crystal, theory, remark, formation energy [eV atom⁻¹]
amorphous Mo69Al23B8 oxynitride with 20% N, ML-r2SCAN+rVV10, a learned potential made the glass, -2.20
amorphous Si56Zr32B12 oxynitride with 35% N, ML-r2SCAN+rVV10, a learned potential made the glass, -2.39
amorphous Lu oxide, ML-r2SCAN+rVV10, a learned potential made the glass, -3.66
"amorphous La–Fe–P alloy (43 at.% La, 24 at.% Fe and 33 at.% P)", ML-DFT-r2SCAN, a learned potential made the glass, -0.83
a-TiZrPOx (Ti:Zr:P = 61:32:7), ML-r2SCAN+rVV10, a learned potential made the glass, -3.36
"a-In–O–H (77 at.% In, 12 at.% O and 11 at.% H, mass density 2.735 g cm⁻³)", ML-r2SCAN+rVV10, a learned potential made the glass, -0.10
"a-Si-Mg-O-N (cation ratio Si:Mg = 91:9, N/(N+O) = 0.39)", ML-r2SCAN+rVV10, a learned potential made the glass, -2.13
a-SiTaGaOx (Si:Ta:Ga = 72:25:3), ML-r2SCAN+rVV10, a learned potential made the glass, -2.95
a-TaAlHfOx (Ta:Al:Hf = 60:23:17), ML-r2SCAN+rVV10, a learned potential made the glass, -3.17
amorphous Zr94Hf6 oxynitride with 8% N, ML-r2SCAN+rVV10, a learned potential made the glass, -3.49
a-GeGaInSiOx (Ge:Ga:In:Si = 45:25:16:14), ML-r2SCAN+rVV10, a learned potential made the glass, -1.95
amorphous Ba63B22Ge15, ML-DFT-r2SCAN, a learned potential made the glass, -0.30